Machine-learning estimates for materials that may not exist:

At the ML-r2SCAN+rVV10 level, Mg3Te2Se (Cc) shows a mean lattice thermal conductivity with one isotope of each element at 300 K by the Boltzmann equation in r2SCAN of 9.1 W/(m K).
At the ML-r2SCAN+rVV10 level, MgGa2Se4 (magnesium gallium selenide) (P2_12_12_1) (temperature: 300 K) shows an isotopically pure lattice thermal conductivity of 4.6 W/(m K).
At the ML-DFT (r2SCAN) level, Ti7TcO16 (titanium technetium oxide) (C2/c) (temperature: 300 K) shows an isotopically pure lattice thermal conductivity of 5.5 W/(m K).
At the ML-DFT (r2SCAN) level, PbN2I2 (P-1) (temperature: 300 K) shows an isotopically pure lattice thermal conductivity of 0.65 W/(m K).
At the ML-DFT (r2SCAN) level, Ba3Al2Pb4O14 (barium aluminum lead oxide) (P321) (temperature: 300 K) shows an isotopically pure lattice thermal conductivity of 2.18 W/(m K).
At the ML-r2SCAN+rVV10 level, HfOBr2 (R3m) (temperature: 300) shows a mean lattice thermal conductivity with one isotope of each element at 300 K by the Boltzmann equation in r2SCAN of 10.5 W/(m K).
At the ML-DFT (r2SCAN) level, LiHg2InTe4 (I-42m) (temperature: 300) shows a mean lattice thermal conductivity with one isotope of each element at 300 K by the Boltzmann equation in r2SCAN of 0.83 W/(m K).
According to ML-r2SCAN+rVV10, Na2Al6Sb4TeS3 (R-3m) (temperature: 300) has a mean lattice thermal conductivity with one isotope of each element at 300 K by the Boltzmann equation in r2SCAN of 4.4 W/(m K).
At the ML-r2SCAN+U level, Cu2HgPWO8 (C2/m) (temperature: 300 K) shows an isotopically pure lattice thermal conductivity of 1.44 W/(m K).
According to ML-DFT (r2SCAN), SrSb2O6 (P-31m) (temperature: 300) has a mean lattice thermal conductivity with one isotope of each element at 300 K by the Boltzmann equation in r2SCAN of 10.8 W/(m K).
At the ML-DFT (r2SCAN) level, Ca3Y2S6 (calcium yttrium sulfide) (C2/m) (temperature: 300 K) shows an isotopically pure lattice thermal conductivity of 6.2 W/(m K).
At the ML-r2SCAN+rVV10 level, CdSiAsSb (Cc) shows a mean lattice thermal conductivity with one isotope of each element at 300 K by the Boltzmann equation in r2SCAN of 5.7 W/(m K).
At the ML-r2SCAN+U level, MgNiFe4O8 (R3m) (at 300 K) shows an isotopically pure lattice thermal conductivity of 15.0 W/(m K).
At the ML-r2SCAN+rVV10 level, Mg2Zr9Co3CuS21 (P-1) (temperature: 300) shows a mean lattice thermal conductivity with one isotope of each element at 300 K by the Boltzmann equation in r2SCAN of 2.28 W/(m K).
At the ML-DFT (r2SCAN) level, NaZr2(PO4)3 (R-3c) (at 300 K) shows an isotopically pure lattice thermal conductivity of 1.61 W/(m K).
At the ML-r2SCAN+rVV10 level, Be2Ag2SnGeP2 (P1) shows a mean lattice thermal conductivity with one isotope of each element at 300 K by the Boltzmann equation in r2SCAN of 2.40 W/(m K).
At the ML-DFT (r2SCAN) level, TlCu2TaO4 (thallium copper tantalum oxide) (Ama2) shows a mean lattice thermal conductivity with one isotope of each element at 300 K by the Boltzmann equation in r2SCAN of 1.16 W/(m K).
At the ML-DFT (r2SCAN) level, MgTi2O2(AsO4)2 (P2_1/c) (temperature: 300 K) shows an isotopically pure lattice thermal conductivity of 5.3 W/(m K).
According to ML-DFT (r2SCAN), TbGa3N4 (terbium gallium nitride) (Cm) has a mean lattice thermal conductivity with one isotope of each element at 300 K by the Boltzmann equation in r2SCAN of 23.0 W/(m K).
At the ML-DFT (r2SCAN) level, Ca6Mg(CO3)7 (R-3) (temperature: 300) shows a mean lattice thermal conductivity with one isotope of each element at 300 K by the Boltzmann equation in r2SCAN of 1.62 W/(m K).
According to ML-DFT (r2SCAN), BaLa2Te4 (Pnma) has a mean lattice thermal conductivity with one isotope of each element at 300 K by the Boltzmann equation in r2SCAN of 1.02 W/(m K).
At the ML-r2SCAN+rVV10 level, NdInSe3 (neodymium indium selenide) (P2_1/m) (temperature: 300 K) shows an isotopically pure lattice thermal conductivity of 1.33 W/(m K).
At the ML-DFT (r2SCAN) level, BeSnSe3 (beryllium tin selenide) (Fm-3m) shows a mean lattice thermal conductivity with one isotope of each element at 300 K by the Boltzmann equation in r2SCAN of 3.3 W/(m K).
According to ML-r2SCAN+rVV10, Ba4SnSb4 (P42/nmc) (at 300 K) has an isotopically pure lattice thermal conductivity of 1.22 W/(m K).
According to ML-r2SCAN+rVV10, TlNbSe3 (thallium niobium selenide) (P2_1/c) (temperature: 300) has a mean lattice thermal conductivity with one isotope of each element at 300 K by the Boltzmann equation in r2SCAN of 0.60 W/(m K).
According to ML-r2SCAN+rVV10, Ga7S10 (R32) (at 300 K) has an isotopically pure lattice thermal conductivity of 4.5 W/(m K).
According to ML-DFT (r2SCAN), La2Ag2Se3Te (Cm) (temperature: 300 K) has an isotopically pure lattice thermal conductivity of 0.93 W/(m K).
At the ML-DFT (r2SCAN) level, Mg3HgPdO6 (magnesium mercury palladium oxide) (Cm) (temperature: 300 K) shows an isotopically pure lattice thermal conductivity of 8.6 W/(m K).
According to ML-DFT (r2SCAN), Ce3Au3BiSb3 (cerium gold bismuth antimonide) (C2) has a mean lattice thermal conductivity with one isotope of each element at 300 K by the Boltzmann equation in r2SCAN of 1.46 W/(m K).
According to ML-r2SCAN+rVV10, Li2BeGeTe4 (I-4) (temperature: 300) has a mean lattice thermal conductivity with one isotope of each element at 300 K by the Boltzmann equation in r2SCAN of 5.4 W/(m K).
At the ML-r2SCAN+U level, MgPdF6 (magnesium palladium fluoride) (P1) (temperature: 300 K) shows an isotopically pure lattice thermal conductivity of 7.1 W/(m K).
According to ML-DFT (r2SCAN), LaMoBO6 (P21) (at 300 K) has an isotopically pure lattice thermal conductivity of 1.46 W/(m K).